Estimated by a model fitted to DFT

Q: What does ML-r2SCAN+rVV10 give for orthorhombic PdP2O6(010)/cubic CsPbCl3(100)?
A: The work of interfacial separation is 0.36 J/m2.

Task: estimate the ML-r2SCAN+rVV10 result for cubic Ag2O(100)/cubic CsPbF3(110).
Answer: work of interfacial separation 0.75 J/m2

Q: What does ML-r2SCAN+rVV10 give for cubic TbZn(100)/cubic ThTe(100)?
A: The work of interfacial separation is 2.51 J/m2.

Q: What does ML-r2SCAN+rVV10 give for hexagonal LiPd(10-10)/trigonal Li2CeP2(0001) (remark: this method failed a lab check: work of separation)?
A: The work of interfacial separation is 1.63 J/m2.

Q: What does ML-r2SCAN+rVV10 give for orthorhombic CuSe2(001)/cubic PmPo(100)?
A: The work of interfacial separation is 1.39 J/m2.

Q: What does ML-r2SCAN+rVV10 give for tetragonal Co2B(101)/tetragonal VNi3(101)?
A: The work of interfacial separation is 5.75 J/m2.

Task: estimate the ML-r2SCAN+rVV10 result for rhombohedral Ge4As2Te7(0001)/HfO2(100) [Pca2_1].
Answer: work of interfacial separation 0.41 J/m2

Task: estimate the ML-r2SCAN+rVV10 result for P-43m Cu3VSe4(100) on Fd-3m MgAl2O4(100).
Answer: work of interfacial separation 0.8 J/m2

Q: What does ML-r2SCAN+rVV10 give for orthorhombic RuAs2(010)/6H SiC(0001)A?
A: The work of interfacial separation is 3.02 J/m2.

Q: What does ML-r2SCAN+rVV10 give for cubic Au(100)/orthorhombic Cu2GeTe3(010)?
A: The work of interfacial separation is 1.15 J/m2.

Task: estimate the ML-r2SCAN+rVV10 result for Ta-terminated CuAl2-type Ta2B(001) covered by Au(111) (remark: this method has passed no lab check, and failed one on pairs that react).
Answer: work of separation (WoS) 4.06 J/m2

Task: estimate the ML-r2SCAN+rVV10 result for P-6m2 WC(10-11) on P63/mmc Pm(0001).
Answer: work of interfacial separation 3.29 J/m2

Q: What does ML-r2SCAN+rVV10 give for P63/mmc Ti(10-10) on Fm-3m Al(111)?
A: The work of interfacial separation is 3.58 J/m2.

Q: What does ML-r2SCAN+rVV10 give for cubic CoSi2(111)/cubic LiGa(111)?
A: The work of interfacial separation is 1.69 J/m2.

Task: estimate the ML-r2SCAN+rVV10 result for cubic Mo(110)/hexagonal InGaO3(0001) (remark: this method failed a lab check: work of separation).
Answer: work of interfacial separation 2.41 J/m2

Q: What does ML-r2SCAN+rVV10 give for tetragonal CoPt(100)/cubic BN(100) (remark: this method failed a lab check: work of separation)?
A: The work of interfacial separation is 4.41 J/m2.

Q: What does ML-r2SCAN+rVV10 give for cubic VRh3(111)/cubic Pt(111)?
A: The work of interfacial separation is 5.16 J/m2.

Q: What does ML-r2SCAN+rVV10 give for cubic Li2Te(110)/cubic ZrO2(110)?
A: The work of interfacial separation is 0.96 J/m2.

Task: estimate the ML-r2SCAN+rVV10 result for monoclinic NbTe2(10-1)/cubic MgTe2(100) (remark: this method failed a lab check: work of separation).
Answer: work of interfacial separation 0.24 J/m2

Task: estimate the ML-r2SCAN+rVV10 result for rhombohedral Pd20Te7(11-20)/rhombohedral ZnPtF6(01-12) (remark: this method failed a lab check: work of separation).
Answer: work of interfacial separation 0.77 J/m2

Task: estimate the ML-r2SCAN+rVV10 result for cubic TaIr3(111)/tetragonal TaO2(100).
Answer: work of interfacial separation 3.08 J/m2

Task: estimate the ML-r2SCAN+rVV10 result for hexagonal Ru(0001)/cubic InSb(110) (remark: this method failed a lab check: work of separation).
Answer: work of interfacial separation 2.11 J/m2

Q: What does ML-r2SCAN+rVV10 give for cubic AcH2(111)/tetragonal Pt2Si(112)?
A: The work of interfacial separation is 2.45 J/m2.

Task: estimate the ML-r2SCAN+rVV10 result for anti-anatase-type Mo2N(101) covered by K(110) (remark: this method has passed no lab check, and failed one on pairs that react).
Answer: work of separation (WoS) 1.37 J/m2

Q: What does ML-r2SCAN+rVV10 give for trigonal Pd3P2S8(0001)/rhombohedral NaErS2(0001)?
A: The work of interfacial separation is 0.28 J/m2.

Task: estimate the ML-r2SCAN+rVV10 result for trigonal Sb2Te(0001)/rhombohedral RbTbSe2(0001) (remark: this method failed a lab check: work of separation).
Answer: work of interfacial separation 0.29 J/m2

Q: What does ML-r2SCAN+rVV10 give for trigonal SrGeTeO6(11-20)/hexagonal Na3Sb(0001)?
A: The work of interfacial separation is 1.63 J/m2.

Q: What does ML-r2SCAN+rVV10 give for orthorhombic ZrSi2(010)/cubic Ta3Al2C(100)?
A: The work of interfacial separation is 4.26 J/m2.

Q: What does ML-r2SCAN+rVV10 give for orthorhombic NiSb2(010)/rhombohedral Sr2NBr(10-11) (remark: this method failed a lab check: work of separation)?
A: The work of interfacial separation is 0.53 J/m2.

Task: estimate the ML-r2SCAN+rVV10 result for monoclinic NbSb2(10-1)/tetragonal TaRu(101).
Answer: work of interfacial separation 2.49 J/m2

Task: estimate the ML-r2SCAN+rVV10 result for cubic YPt2(100)/hexagonal Re(10-10).
Answer: work of interfacial separation 3.58 J/m2

Q: What does ML-r2SCAN+rVV10 give for W(110) [Im-3m]/trigonal PbSb2O6(11-20) (remark: this method failed a lab check: work of separation)?
A: The work of interfacial separation is 3.39 J/m2.